Estimates, from a fitted model

Table. ML-estimated average volume per atom [Å³].
Hf<sub>3</sub>NZn: 16.38
Fd-3m Nd1.5La0.5Zr2O7: 13.98
Cs<sub>2</sub>F<sub>10</sub>SiSr<sub>2</sub>: 17.27
La<sub>0.92</sub>Ce<sub>0.08</sub>Ru<sub>2</sub>: 19.23
Sr5Bi3: 37.6
NaSeO2: 14.92
Sb<sub>1.91</sub>Cr<sub>0.09</sub>Te<sub>3</sub>: 31.6
Ca0.96Ba0.04O: 14.25